Estimates, from a fitted model

Table. ML-estimated mean atomic volume [Å^3].
Sm3Sb4Ni7, 17.37
VLuTe₂O₈, 13.60
Tl₅Ca₃, 28.2
Sr₅Al₁.₉₈Ga₀.₀₂Sn₆, 31.3
H₆SN₂O₂, 9.48
NaHo2SiH4O9, 10.47
RbBi₁.₇₈B₀.₂₂SO₃F₅ [No. 2], 16.49
Fe₀.₈₅Co₀.₁₅Si₂, 12.54